# Surrogate-model predictions for possibly hypothetical materials

Task: estimate the ML-r2SCAN with spin–orbit coupling result for AgZn$_{2}$InSe$_{3}$S (space group P1).
Answer: spin-splitting strength α in the conduction band 0.1001 eV Å

Q: What does ML-r2SCAN with spin–orbit coupling give for RbPaB$_{2}$O$_{6}$ (space group Pmn2$_{1}$)?
A: The spin-splitting strength α in the conduction band is 0.1161 eV Å.

Q: What does ML-r2SCAN with spin–orbit coupling give for La$_{2}$H$_{4}$Te (space group R$\bar{3}$m)?
A: The spin-splitting strength α in the conduction band is 0.0001 eV Å.

Task: estimate the ML-r2SCAN with spin–orbit coupling result for barium thorium bromide (BaThBr$_{6}$) (space group Pmma).
Answer: spin-splitting strength α in the conduction band 0.0000 eV Å

Task: estimate the ML-r2SCAN with spin–orbit coupling result for Na$_{3}$YSb$_{2}$Te$_{6}$ (space group C2/m).
Answer: spin-splitting strength α in the conduction band 0.0000 eV Å

Q: What does ML-r2SCAN with spin–orbit coupling give for BiAl3Te6 (space group P-31c)?
A: The spin-splitting strength α in the conduction band is 0.0000 eV Å.

Q: What does ML-r2SCAN with spin–orbit coupling give for Ga$_{3}$IrTeSe$_{2}$ (space group Cm)?
A: The spin-splitting strength α in the conduction band is 0.5091 eV Å.

Q: What does ML-r2SCAN with spin–orbit coupling give for sodium sulfhydrate (NaSH) (space group P2$_{1}$/m)?
A: The spin-splitting strength α in the conduction band is 0.0000 eV Å.